Na$_2$HgO$_2$(001) [I4/mmm]/Si(111) [Fd$\bar{3}$m] heterostructure, coincidence cell 4; ML-r²SCAN+rVV10 with HSE06 band edges; valence offset (film less substrate): -0.34 eV